According to ML-r2SCANh, SrHgS₂ in Pmc2₁, #26 has an electronic permittivity of 5.6. At the ML-r2SCAN level, HfNbRh in Amm2, #38 shows a shear modulus of 59 GPa. At the ML-r2SCAN+rVV10 level, monolayer BiOBr on TiC(100) shows a unrelaxed work of separation of 0.3 J/m². According to ML-r2SCAN, the (100) surface of RuMo2S4 in P-1 (from the bulk band edges) has an ionization potential of 5.4 eV. At the ML-r2SCAN+rVV10 level, the (101) surface of Ba2Ni in Pnma shows a surface energy of 0.4 J/m2. According to ML-r2SCAN+rVV10, amorphous La60P40 oxynitride with 52% N (remark: a learned potential made the glass) has a Young's modulus of 83 GPa. According to ML-HSE06, NiS2O3 in Pnma has a predicted band gap of 3.6 eV. According to ML-r2SCAN, amorphous Sb43Zn34Hf23 oxide (remark: a learned potential made the glass) has a static dielectric constant of 15. According to ML-r2SCAN, Co₃RhGa₄ in Pmmm, #47 has a plasma frequency of 4.0 eV. According to ML-HSE06, Sr2ZnF6 in Cmce has a predicted band gap of 7.3 eV. According to ML-r2SCAN+rVV10, a-Ga₂₃.₁Al₁₁.₆Zn₆.₆O₅₈.₇ (remark: a learned potential made the glass) has a density of 4.7 g/cm³. According to ML-PBEsol, the (11-20) surface plane of Ru₇C₃ in P6₃mc, #186 has a surface energy of 2.9 J/m2.